# Neural-network predictions

| crystal | theory | rigid work of separation [J/m^2] |
|---|---|---|
| 1L GeSe supported on Pt(100) | ML-r²SCAN+rVV10 | 3.01 |
| 1L phosphorene supported on IrO2(110) | ML-r²SCAN+rVV10 | 2.65 |
| 1L ZrSe2 supported on MoSi2(110) | ML-r²SCAN+rVV10 | 0.90 |
| 1L PbI2 supported on Bi(01-12) | ML-r²SCAN+rVV10 | 0.22 |
| monolayer arsenene on Au(100) | ML-r²SCAN+rVV10 | 0.96 |
| 1L SnO supported on Ir(110) | ML-r²SCAN+rVV10 | 2.95 |
| 1L α-In2Se3 (octahedral In down) supported on Au(100) | ML-r²SCAN+rVV10 | 0.85 |
| 1L HfS2 supported on Sn(101) | ML-r²SCAN+rVV10 | 0.39 |
| 1L HfSe2 supported on Pd(110) | ML-r²SCAN+rVV10 | 1.41 |
| 1L ZrSe2 supported on VSe2 | ML-r²SCAN+rVV10 | 0.27 |
| 1L GaTe supported on TiS2 | ML-r²SCAN+rVV10 | 0.24 |
| 1L MoSe2 supported on TaN(100) | ML-r²SCAN+rVV10 | 1.36 |
| monolayer h-BN on Sb(01-12) | ML-r²SCAN+rVV10 | 0.29 |
| monolayer WSi2N4 on Ni(111) | ML-r²SCAN+rVV10 | 0.51 |
| monolayer Bi2Se3 on Y(10-10) | ML-r²SCAN+rVV10 | 5.86 |
| 1L GaSe supported on W(110) | ML-r²SCAN+rVV10 | 1.78 |
| 1L BiOCl supported on Ca2N | ML-r²SCAN+rVV10 | 2.09 |
| 1L BiOCl supported on TiN(100) | ML-r²SCAN+rVV10 | 0.55 |
| 1L SnSe supported on As(01-12) | ML-r²SCAN+rVV10 | 0.44 |
| 1L PtTe2 supported on W(111) | ML-r²SCAN+rVV10 | 2.94 |
| monolayer InSe on Td-MoTe2 | ML-r²SCAN+rVV10 | 0.23 |
| monolayer SnS2 on CuZn(110) | ML-r²SCAN+rVV10 | 4.73 |
| monolayer BiOI on Ag(110) | ML-r²SCAN+rVV10 | 0.52 |
| monolayer Sb2Te3 on Pb(100) | ML-r²SCAN+rVV10 | 0.40 |